| compound | symmetry | case | functional | work function φ [eV] |
|---|---|---|---|---|
| Sc$_2$RhGa | Fm-3m | (110)-oriented surface | ML-r²SCAN | 3.75 |